Predictions of a model fitted to DFT for known or invented materials (not simulated directly)

With ML-r2SCAN+rVV10, we obtain for the orthorhombic ZrSi2(021)/cubic FeS2(100) interface (remark: this method failed a lab check) a work of separation of 1.6 J/m².

With ML-r2SCAN+rVV10, we obtain for P-3m1 SrMg2Bi2(10-11) on Pbcn MgNb2O6(100) (remark: this method failed a lab check) a work of separation of 1.5 J/m².

With ML-r2SCAN+rVV10, we obtain for the trigonal Li2ZrF6(10-11)/cubic TaN(100) interface (remark: this method failed a lab check) a work of separation of 0.9 J/m².

Calculations on the rhombohedral CrGeTe3(0001)/tetragonal PdSe(001) interface with ML-r2SCAN+rVV10 (remark: this method failed a lab check) yield a work of separation of 0.6 J/m².